Crystal & Space group & Functional & Remark & Result \\
\hline
amorphous NbFeBC (atomic ratio Nb:Fe:B:C = 10:5:33:52, 3.048 g/cc) & - & ML-r²SCAN+rVV10 & a learned potential made the glass & formation energy 0.38 eV/atom \\
TiN(001) coating on Al-terminated 211 MAX-structured Ti$_{2}$AlN(0001) & - & ML-r²SCAN+rVV10 & this method failed a lab check & work of separation 1.54 J/m² \\
Co$_{3}$Sn$_{7}$Ge$_{5}$ & No. 44 & ML-r²SCAN & without LO-TO splitting & highest zone-center phonon frequency 259 cm⁻¹ \\
Tc in Pt at 650 K & - & ML-r²SCAN & - & free energy of segregation to grain boundaries 0.01 eV \\
Nb$_{3}$Bi$_{3}$AsPd$_{3}$O$_{19}$ & No. 149 & ML-r²SCAN & - & shear modulus 69 GPa \\
NiAgZnBi2 & R3m & ML-r²SCAN+rVV10 & - & plasma frequency 5.43 eV \\
AgZn$_{2}$PmO$_{4}$ & No. 121 & ML-r²SCAN & - & mean lattice thermal conductivity with one isotope of each element at 300 K by the Boltzmann equation in r2SCAN 3.04 W/(m K) \\
amorphous SiC$_{0.789}$N$_{0.842}$ (3.017 g/cc) & - & ML-r²SCAN & a learned potential made the glass & static dielectric constant 10.7 \\